Throughout this document, values are a machine-learned model's estimates of what the named functional would produce, not calculations or measurements. Some random noise has been added.

The estimated r2SCAN number for the interface segregation energy (referenced to the dopant inside the semiconductor, negative if the best interface site attracts it) of the Zr/Ge(001) interface with an extra Pt atom between lattice sites (remark: an idealized interface) is -3.05 eV.
[estimated r2SCAN] The interfacial work of separation for the Cu3Au(111)-on-rock salt-type MgO(001) interface carrying 10.6 atoms of B per square nanometre (remark: not checked against measurements) is about 0.6 J/m².
The estimated HSE06 result for the neutral-pair binding energy of the Ta interstitial and C on the Te sublattice in adjacent positions in the CdTe (F-43m) lattice is about 4.1 eV.
If you need the binding energy for an empty O lattice site in SnO2 (P42/mnm) after capturing Cl at an interstitial site (remark: all defects neutral), estimated HSE06 gives 6.1 eV.
Turning to the Au(111)/AlF3(01-12) (rhombohedral trifluoride structure) interface with 12.5 Cl atoms per square nanometre (remark: this method failed a lab check: a work of adhesion's change between two substrates), the estimated r2SCAN+rVV10 work of separation amounts to 0.2 J/m².
For the separation energy per unit area (after relaxation, impurity kept on the side that minimizes the energy) of an overlayer of Cr(110) on Si2N2O(110) (sinoite structure) with an amount of B equivalent to 0.58 ML at the buried interface (remark: this method failed its lab check), estimated r2SCAN+rVV10 yields 2.4 J/m².
The entry for the Rh(001)/PtCoO2(01-12) (delafossite structure) junction incorporating 12.7 Mn atoms per square nanometre (remark: this method has passed no lab check, and failed one on pairs that react) records the estimated r2SCAN+rVV10 separation energy per unit area (after relaxation, impurity kept on the side that minimizes the energy) as 4.1 J/m².
Entry for the MoNi4/Si(111) interface with one Ge atom in place of a host Si atom (remark: an idealized interface): estimated r2SCAN energy of segregation (dopant at the optimal interface site minus dopant in the semiconductor) = about -0.2 eV.
Based on estimated HSE06, the pair binding energy (neutral charge states, negative if unbound) for the 1NN complex of the Nb-on-B substitution with Cl on the N sublattice in cubic BN is estimated at -0.4 eV.
This section concerns an interstitial Cr atom at the SiGe(001) face beneath a layer of Ti5Si3 (remark: an idealized interface), whose minimum segregation energy (interface minus semiconductor interior, at the most favourable site) in estimated r2SCAN is about -3.69 eV.
Applied to the S_i defect with an empty Al lattice site as its nearest neighbour in α-Al2O3 (remark: all defects neutral), estimated HSE06 gives the defect-pair binding energy as about 8.7 eV.
System: Bi(0001) in contact with anti-CdI2-type Ta2C(01-12) across an interface containing an amount of H equivalent to 1.50 ML (remark: not checked against measurements); functional: estimated r2SCAN; relaxed interfacial work of separation: about 0.4 J/m².
The predicted interfacial segregation energy (energy at the preferred interface site, taking the semiconductor interior as zero) for substitutional Be at the interface that Si(001) forms with ScCu (remark: an idealized interface), using estimated r2SCAN, is about -2.7 eV.
For Sn(100) bonded to tugarinovite-type MoO2(010) with 11.2 atoms/nm² of B in between (remark: this method has passed no lab check, and failed one on pairs that react), the relaxed work of adhesion at the estimated r2SCAN+rVV10 level of theory is about 0.28 J/m2.
For the interface segregation energy for an interstitial Cl atom where Re meets Ge(001) (remark: an idealized interface), the estimated r2SCAN value is -2.63 eV.
With exchange and correlation described by estimated HSE06, the neutral binding energy (referenced to the two isolated neutral defects, positive if pairing is favoured) for the defect formed when a single O vacancy captures Zr at an interstitial site in SrTiO3 (I4/mcm) is 0.27 eV.
